A fitted model's guesses for materials that may not exist.

Compound & Space group & Case & Method & Remark & Result \\
\hline
β-Al0.75In0.25GaO3/β-Al0.75In0.5Ga0.75O3 on β-Al0.25Ga1.75O3(−201) & - & - & an ML model of a dielectric-dependent hybrid+SOC & this method failed a lab check & valence-band offset (β-Al0.75In0.25GaO3 minus β-Al0.75In0.5Ga0.75O3) -0.26 eV \\
V & Im-3m & V migration by the vacancy mechanism, path: the easiest & ML-r2SCAN on a learned potential's paths & - & diffusion barrier 0.50 eV \\
tetraphosphorus hexasulfide & P21/c & - & ML-r2SCAN+rVV10 & - & average LTC at 300 K excluding isotope scattering, from r2SCAN Boltzmann transport calculations 4.4 W/(m K) \\
nickel bismuthide & P63/mmc & (11-22) surface & ML-DFT-r2SCAN & - & r2SCAN E_ad(NH3) -0.62 eV \\
amorphous SiO2-MgO-Al2O3 (molar ratio 60.1:30.6:9.3) & - & - & ML-r2SCAN+rVV10 & a learned potential made the glass & mass density ρ_m 2.63 g/cc \\
Ti5ON4 & Immm & neutral N vacancy, N-rich & ML-DFT-r2SCAN & - & defect formation energy 2.90 eV \\
C6H6N2O3 & P-1 & - & ML-r2SCAN+rVV10 & - & effective mass of holes 7.2 m_e \\
amorphous Ga2O3-Al2O3-TiO2 (molar ratio 51.9:40.4:7.7) & - & - & ML-DFT-r2SCAN & a learned potential made the glass & static dielectric constant ε_0 10.5 \\
As2Pd7Se2 & C2/m & (31-1) surface & ML-DFT-r2SCAN & - & surface energy per unit area 0.60 J/m2 \\
Cu2MgSe3SiTe & Cm & Al-on-Mg substitution (Al_{Mg}), at the defect's most favorable μ limit & ML-r2SCAN with HSE06 band edges & further charges may be stable & defect formation energy at mid-gap 0.89 eV \\
Sr2VWO6 & C2/m & - & ML-r2SCAN+U and HSE06 & - & static dielectric constant ε_0 24.0 \\
scandium(III) telluride & P1 & - & ML-SCAN & - & heat of formation -1.42 eV per atom \\